Surrogate-model predictions

With ML-estimated r²SCAN+rVV10, we obtain for Pnma SrNbO3(010) covered by Fm-3m Pt(110) a work of separation (WoS) of 3.1 J m⁻².
Calculations on P4/mbm Nb3Si2(100) covered by Pbam Y4C5(010) with ML-estimated r²SCAN+rVV10 yield a work of separation (WoS) of 4.8 J m⁻².
With ML-estimated r²SCAN+rVV10, we obtain for Fm-3m Ir(111) covered by Fd-3m LaPt2(100) a work of separation (WoS) of 3.5 J m⁻².
With ML-estimated r²SCAN+rVV10, we obtain for Fm-3m ScAs(100) on Pm-3m CsCl(100) (remark: this method failed a lab check: work of separation) a work of separation (WoS) of 0.3 J m⁻².
Calculations on F-43m NiMnSb(110) covered by Cmcm NiB(111) with ML-estimated r²SCAN+rVV10 yield a work of separation (WoS) of 2.6 J m⁻².
Calculations on Fm-3m KF(100) covered by Fd-3m YIr2(100) with ML-estimated r²SCAN+rVV10 (remark: this method failed a lab check: work of separation) yield a work of separation (WoS) of 0.8 J m⁻².
With ML-estimated r²SCAN+rVV10, we obtain for Pm-3m TlBr(110) covered by Im-3m W(111) (remark: this method failed a lab check: work of separation) a work of separation (WoS) of 1.3 J m⁻².
With ML-estimated r²SCAN+rVV10, we obtain for P-6m2 MoC(10-10) on I4/mmm VNi3(112) a work of separation (WoS) of 5.5 J m⁻².
With ML-estimated r²SCAN+rVV10, we obtain for Fm-3m CeO2(110) covered by P6/mmm ScB2(10-11) (remark: this method failed a lab check: work of separation) a work of separation (WoS) of 2 J m⁻².
Calculations on Cmcm HfGe2(010) on Cmcm BaZnOS(010) with ML-estimated r²SCAN+rVV10 (remark: this method failed a lab check: work of separation) yield a work of separation (WoS) of 1 J m⁻².
With ML-estimated r²SCAN+rVV10, we obtain for Pa-3 CuS2(110) covered by P6_3/mmc Zr3Al3C5(0001) a work of separation (WoS) of 2.3 J m⁻².
With ML-estimated r²SCAN+rVV10, we obtain for Pnnm FeP2(101) covered by R-3m NaLuS2(10-14) a work of separation (WoS) of 0.9 J m⁻².
Calculations on Fm-3m GeTe(100) covered by I4/mcm W2B(211) with ML-estimated r²SCAN+rVV10 (remark: this method failed a lab check: work of separation) yield a work of separation (WoS) of 2.6 J m⁻².
With ML-estimated r²SCAN+rVV10, we obtain for Fm-3m GeTe(100) covered by Fm-3m CoO(100) a work of separation (WoS) of 0.7 J m⁻².
With ML-estimated r²SCAN+rVV10, we obtain for Pm-3m SrZrO3(100) covered by Cmcm InI(010) a work of separation (WoS) of 0.6 J m⁻².
With ML-estimated r²SCAN+rVV10, we obtain for Pm-3m Sr3SnO(110) on Cmcm Fe3Al2Si4(010) a work of separation (WoS) of 1.4 J m⁻².